Calculated results with some random noise added

The Ag_Zn-H_i complex in B4 ZnO was studied in approximate HSE06, where its ε(+1/0) above the valence band maximum equals 0.63 eV. Within approximate HSE06, Ru_int^+1 in monoclinic ZrO2 (unpaired electrons: 1) is found to have a migration barrier (within the (1 0 0) plane) of 3.51 eV.